Neural-network predictions for known or invented materials:

ML-r2SCAN+rVV10 with HSE06 band edges run on Fd-3m C(100) on Fm-3m KCl(100) finished: valence band offset ΔEv (positive if lower in KCl) = 0.8 eV
ML-r²SCAN run on Mo3Si4N9 (P-6m2) finished: predicted Eg = 0.0 eV
ML-r2SCAN on a learned potential's paths run on triclinic Ca5B2PbO10 (P1, #1), oxygen vacancy (v(O)) diffusion, ion charge: -2, path: the easiest finished: migration energy = 0.7 eV
ML-r2SCAN+rVV10 run on amorphous Pb70Zr30 oxide (remark: a learned potential made the glass) finished: volumetric mass density = 7.3 g/cm^3